# Approximate values from a learned model for possibly hypothetical materials (not calculations)

Task: estimate the ML-r2SCAN+rVV10 result for melt-quenched amorphous Hf₁₈.₂Lu₁₈.₂Si₄O₃₅.₈N₂₃.₉ (remark: a learned potential made the glass).
Answer: Young's modulus E 139 GPa

Q: What does ML-r2SCAN+rVV10 give for melt-quenched amorphous Zr₂₈.₄W₆.₇O₄₀.₉N₂₄ (remark: a learned potential made the glass)?
A: The Young's modulus E is 139 GPa.

Task: estimate the ML-r2SCAN+rVV10 result for melt-quenched amorphous Te-Ni-Sb (8 at.% Ni and 3 at.% Sb, balance Te) (remark: a learned potential made the glass).
Answer: Young's modulus E 20.7 GPa

Task: estimate the ML-r2SCAN+rVV10 result for melt-quenched amorphous barium scandium hafnium niobium oxide (Ba₀.₆Sc₀.₂₃Hf₀.₁₃Nb₀.₀₄O₁.₃₀₅) (remark: a learned potential made the glass).
Answer: Young's modulus E 56 GPa

Q: What does ML-r2SCAN+rVV10 give for melt-quenched amorphous IGZO (In:Ga:Zn = 51:27:22) (remark: a learned potential made the glass)?
A: The Young's modulus E is 106 GPa.

Q: What does ML-r2SCAN+rVV10 give for melt-quenched amorphous tantalum silicon oxide (Ta₀.₅₇Si₀.₄₃O₂.₂₈₅) (remark: a learned potential made the glass)?
A: The Young's modulus E is 76 GPa.

Q: What does ML-DFT-r2SCAN give for a-Al-P-Zr (31 at.% P and 26 at.% Zr, balance Al) (remark: a learned potential made the glass; the modulus is about 15% above a fully relaxed glass's)?
A: The Young's modulus E is 118 GPa.

Q: What does ML-r2SCAN+rVV10 give for melt-quenched amorphous tantalum lanthanum oxide (Ta₀.₇La₀.₃O₂.₂) (remark: a learned potential made the glass)?
A: The Young's modulus E is 85 GPa.

Q: What does ML-DFT-r2SCAN give for melt-quenched amorphous Y-Si-N-Cu (18 at.% Si, 8 at.% N and 4 at.% Cu, balance Y) (remark: a learned potential made the glass; the modulus is about 15% above a fully relaxed glass's)?
A: The Young's modulus E is 59 GPa.

Q: What does ML-r2SCAN+rVV10 give for melt-quenched amorphous Bi-H-Ru-N (33 at.% H, 19 at.% Ru and 7 at.% N, balance Bi, 1.728 g/cc) (remark: a learned potential made the glass)?
A: The Young's modulus E is 39.2 GPa.

Q: What does ML-DFT-r2SCAN give for a-W-Zr-Ta (37 at.% Zr and 13 at.% Ta, balance W) (remark: a learned potential made the glass; the modulus is about 15% above a fully relaxed glass's)?
A: The Young's modulus E is 120 GPa.

Task: estimate the ML-r2SCAN+rVV10 result for melt-quenched amorphous Te-Ge-Se (18 at.% Ge and 9 at.% Se, balance Te) (remark: a learned potential made the glass).
Answer: Young's modulus E 18.6 GPa

Task: estimate the ML-r2SCAN+rVV10 result for amorphous W96Ca4 oxynitride with 66% N (remark: a learned potential made the glass).
Answer: Young's modulus E 120 GPa

Q: What does ML-r2SCAN+rVV10 give for amorphous Ti49Ca26B25 oxide (remark: a learned potential made the glass)?
A: The Young's modulus E is 86 GPa.

Task: estimate the ML-r2SCAN+rVV10 result for melt-quenched amorphous Si₃₄.₉Zr₃O₃₄.₁N₂₇.₉ (remark: a learned potential made the glass).
Answer: Young's modulus E 147 GPa

Task: estimate the ML-r2SCAN+rVV10 result for melt-quenched amorphous boron silicon strontium oxide (B₀.₄₅Si₀.₄₄Sr₀.₁₁O₁.₆₆₅) (remark: a learned potential made the glass).
Answer: Young's modulus E 45.8 GPa

Task: estimate the ML-r2SCAN+rVV10 result for melt-quenched amorphous hafnium zirconium boron scandium oxide (Hf₀.₄₅Zr₀.₃₁B₀.₁₅Sc₀.₀₉O₁.₈₈) (remark: a learned potential made the glass).
Answer: Young's modulus E 134 GPa

Task: estimate the ML-r2SCAN+rVV10 result for amorphous Zn65W19Ge16 oxide (remark: a learned potential made the glass).
Answer: Young's modulus E 70 GPa

Q: What does ML-r2SCAN+rVV10 give for amorphous Te89Ta11 oxide (remark: a learned potential made the glass)?
A: The Young's modulus E is 50.2 GPa.

Task: estimate the ML-r2SCAN+rVV10 result for amorphous Al52Ta48 oxide (remark: a learned potential made the glass).
Answer: Young's modulus E 112 GPa

Q: What does ML-DFT-r2SCAN give for a-Co-Fe-Cr (21 at.% Fe and 9 at.% Cr, balance Co) (remark: a learned potential made the glass; the modulus is about 15% above a fully relaxed glass's)?
A: The Young's modulus E is 159 GPa.

Task: estimate the ML-r2SCAN+rVV10 result for melt-quenched amorphous titanium phosphorus oxide (Ti₀.₅₃P₀.₄₇O₂.₂₃₅) (remark: a learned potential made the glass).
Answer: Young's modulus E 73 GPa

Q: What does ML-r2SCAN+rVV10 give for amorphous Si13Nb48Se39 (remark: a learned potential made the glass)?
A: The Young's modulus E is 84 GPa.

Q: What does ML-r2SCAN+rVV10 give for melt-quenched amorphous silicon hafnium tantalum oxide (Si₀.₅₉Hf₀.₂₃Ta₀.₁₈O₂.₀₉) (remark: a learned potential made the glass)?
A: The Young's modulus E is 73 GPa.